Neural-network predictions for materials that may not exist (not calculations):

| Crystal | Space group | System | Method | Remark | Result |
|---|---|---|---|---|---|
| Ba₃Te₂WC₃O₁₈ | P1̄ | - | ML-DFT (r2SCAN) | - | hole effective mass m_h* 8.5 m0 |
| Cmcm ZrSi2(010) on P42/mnm MnF2(100) | - | - | ML-r²SCAN+rVV10 with HSE06 band edges | this method failed a lab check | n-SBH 2.02 eV |
| MnCoRhIr | F4̄3m | (110)-oriented surface | ML-DFT (r2SCAN) | - | work function 4.82 eV |
| RbMgPO4 | P21/c | - | ML-DFT (r2SCAN) | - | m_e* 0.50 m0 |
| TiRh₂Zn | Fm3̄m | - | ML-DFT (r2SCAN) | - | ω_p 2.39 eV |
| CsBePaS₄ | P2₁/m | - | ML-r²SCAN+rVV10 | - | ΔE_f -1.61 eV/atom |
| Cu6BrO8 | Immm | (100) surface | ML-DFT (r2SCAN) | - | work function 5.79 eV |
| Cr₂PtPbO₅ | Cm | - | ML-r²SCAN+U | - | estimated energy gap 0.26 eV |